Estimates for ideal, clean interfaces

According to ML-predicted r²SCAN+rVV10, YZn (100)/Lu (10-10) has a separation work of 2.68 J m⁻².
According to ML-predicted r²SCAN+rVV10, YB2 (11-20)/NbAs (001) has a separation work of 3.41 J m⁻².
According to ML-predicted r²SCAN+rVV10, Mg (0001)/SrMg (110) has a separation work of 1.16 J m⁻².
At the ML-predicted r²SCAN+rVV10 level, Pm-3m SrTiO3(100) on Fm-3m MgSe(100) shows a separation work of 1.24 J m⁻².
According to ML-predicted r²SCAN+rVV10, YRh2 (100)/Bi2Ru2O7 (100) has a separation work of 4.69 J m⁻².
At the ML-predicted r²SCAN+rVV10 level, Ir (110)/RhSi (110) shows a separation work of 4.57 J m⁻².
According to ML-predicted r²SCAN+rVV10, VH2 (110)/ScAlO3 (100) (remark: this method failed a lab check: work of separation) has a separation work of 1.97 J m⁻².
At the ML-predicted r²SCAN+rVV10 level, Fm-3m Li2Te(111) on P-3m1 MgCl2(0001) shows a separation work of 0.17 J m⁻².
At the ML-predicted r²SCAN+rVV10 level, Ba(110) on YF3(001) (β-YF3 structure) (remark: this method failed a lab check: a work of adhesion's change between two substrates) shows an ideal work of separation (W_sep) of 0.84 J m⁻².
According to ML-predicted r²SCAN+rVV10, LaMg (110)/TbMg (110) has a separation work of 1.78 J m⁻².
According to ML-predicted r²SCAN+rVV10, Fd-3m LaPt2(110) on Pm-3m Sc3InN(110) has a separation work of 2.79 J m⁻².
According to ML-predicted r²SCAN+rVV10, Ag (111)/LiGa (111) has a separation work of 1.26 J m⁻².